Calculated results with some random noise added

crystal; symmetry; case; functional; remark; result
h-BN; P63/mmc; Be on B's site next to interstitial H; approximate DFT-HSE06; -; pairing energy (energy released on pairing) for Be_B⁻ + H_i⁻ → (Be_B-H_i)²⁻ -0.68 eV
m-HfO2; -; defect pair of Hf-site La and Li in an interstitial position; approximate DFT-HSE06; "some electrons of La_Hf–Li_i(-2) may be the host's own; some electrons of Li_i(-1) may be the host's own"; pairing energy (energy released on pairing) for n-type limit, EF = Ec 0.19 eV
Si-I; -; defect pair of a substitutional P atom and O in an interstitial position; approximate DFT-HSE06; -; pairing energy (energy released on pairing) for P_Si⁺ + O_i⁰ → (P_Si-O_i)⁺ 0.06 eV
CuAu-I ordered InGaAs2; P-4m2; Be on Ga's site next to Si on In's site, an ordered alloy; approximate DFT-HSE06; -; pairing energy (energy released on pairing) for Be_Ga⁻ + Si_In⁺ → (Be_Ga-Si_In)⁰ -0.31 eV
alpha-Al2O3; R-3c; C on Al's site next to a vacancy of O; approximate DFT-HSE06; C_Al–v_O can rearrange into a lower defect; pairing energy (energy released on pairing) for C_Al⁺ + V_O⁰ → (C_Al-V_O)⁺ 2.02 eV
m-ZrO2; -; defect pair of Zr-site Sr and Zr-site Sr; approximate DFT-HSE06; "the host may rearrange around Sr_Zr–Sr_Zr(0); the host may rearrange around Sr_Zr(0)"; pairing energy (energy released on pairing) for Sr_Zr⁰ + Sr_Zr⁰ → (Sr_Zr-Sr_Zr)⁰ 1.08 eV
4H-SiC; -; defect pair of C-site P and Si-site Ti; approximate DFT-HSE06; -; pairing energy (energy released on pairing) for P_C⁺ + Ti_Si⁰ → (P_C-Ti_Si)⁺ 0.38 eV